Estimated by a model fitted to DFT

When α-V3S(101) on a tetragonal InGaAs2(100) [zincblende (110)] substrate is calculated with surrogate r²SCAN+rVV10 (remark: this method failed a lab check: work of separation), the work of separation (WoS) is 2.3 J/m2.
When hexagonal Hf2S(10-10) on a rhombohedral CuInO2(01-12) substrate is calculated with surrogate r²SCAN+rVV10 (remark: this method failed a lab check: work of separation), the work of separation (WoS) is 2.6 J/m2.
When a film of V(110) on TiB(101) (FeB structure) is calculated with surrogate r²SCAN+rVV10 (remark: this method has passed no lab check, and failed one on pairs that react), the interfacial cleavage energy is 5.1 J/m2.
When monoclinic Ir4Si5(100) on a cubic Rb2TeCl6(111) substrate is calculated with surrogate r²SCAN+rVV10 (remark: this method failed a lab check: work of separation), the work of separation (WoS) is 0.5 J/m2.
When a film of Cu(001) on Nb2C(01−11) (anti-CdI2 structure) is calculated with surrogate r²SCAN+rVV10 (remark: this method has passed no lab check, and failed one on pairs that react), the interfacial cleavage energy is 3.3 J/m2.
When orthorhombic CaAg(001) on a tetragonal SnO2(100) substrate is calculated with surrogate r²SCAN+rVV10 (remark: this method failed a lab check: work of separation), the work of separation (WoS) is 2.2 J/m2.
When orthorhombic NiSi(001) on a trigonal TiSe2(0001) substrate is calculated with surrogate r²SCAN+rVV10, the work of separation (WoS) is 0.9 J/m2.
We ran surrogate r²SCAN+rVV10 on bcc Ta(110) on a cubic InSb(111)B substrate (remark: this method failed a lab check: work of separation) and found that its work of separation (WoS) is 2.7 J/m2.
We ran surrogate r²SCAN+rVV10 on hexagonal YB2(11-20) on an orthorhombic ZnGeN2(010) substrate (remark: this method failed a lab check: work of separation) and found that its work of separation (WoS) is 2.4 J/m2.
When tetragonal CuAlS2(101) on a β-Lu2Si2O7(010) substrate is calculated with surrogate r²SCAN+rVV10, the work of separation (WoS) is 1 J/m2.
We ran surrogate r²SCAN+rVV10 on I4/mcm Hf2Si(001) on P-6m2 NbN(10-10) and found that its work of separation (WoS) is 4.4 J/m2.
When tetragonal Ta5Ge3(110) on a brownmillerite-type Ca2Al2O5(010) substrate is calculated with surrogate r²SCAN+rVV10 (remark: this method failed a lab check: work of separation), the work of separation (WoS) is 2.4 J/m2.
We ran surrogate r²SCAN+rVV10 on I4/mcm Co2B(101) on Pm-3n V3Si(111) and found that its work of separation (WoS) is 4.8 J/m2.
We ran surrogate r²SCAN+rVV10 on monoclinic ScTaO4(11-1) on a monoclinic LuTaO4(11-1) substrate and found that its work of separation (WoS) is 2.3 J/m2.
We ran surrogate r²SCAN+rVV10 on orthorhombic AuSn4(010) on a rhombohedral Ti5Al2C3(0001) substrate and found that its work of separation (WoS) is 3.4 J/m2.
When tetragonal HfSiS(001) on a cubic ZrB12(100) substrate is calculated with surrogate r²SCAN+rVV10, the work of separation (WoS) is 0.8 J/m2.
We ran surrogate r²SCAN+rVV10 on cubic HfRu(100) on a cubic PbS(100) substrate (remark: this method failed a lab check: work of separation) and found that its work of separation (WoS) is 2.6 J/m2.
When tetragonal Sn(100) on an orthorhombic MoO3(100) substrate is calculated with surrogate r²SCAN+rVV10 (remark: this method failed a lab check: work of separation), the work of separation (WoS) is 0.6 J/m2.
We ran surrogate r²SCAN+rVV10 on hexagonal Sr(10-10) on a hexagonal LaSeF(0001) substrate (remark: this method failed a lab check: work of separation) and found that its work of separation (WoS) is 1.4 J/m2.
We ran surrogate r²SCAN+rVV10 on trigonal Sb2Te(0001) on a cubic Nb3Ge(111) substrate and found that its work of separation (WoS) is 2.5 J/m2.
We ran surrogate r²SCAN+rVV10 on trigonal MgCl2(0001) on a tetragonal ZrO2(001) substrate and found that its work of separation (WoS) is 0.2 J/m2.
We ran surrogate r²SCAN+rVV10 on a film of W(110) on Ta-ended Ta2N(10−11) (ε-Fe2N structure) (remark: this method has passed no lab check, and failed one on pairs that react) and found that its interfacial cleavage energy is 5.1 J/m2.
When P63/mmc La(0001) on Fm-3m Ca(111) is calculated with surrogate r²SCAN+rVV10, the work of separation (WoS) is 1.3 J/m2.
When hexagonal TaSi2(10-10) on a cubic SrHg(110) substrate is calculated with surrogate r²SCAN+rVV10, the work of separation (WoS) is 2 J/m2.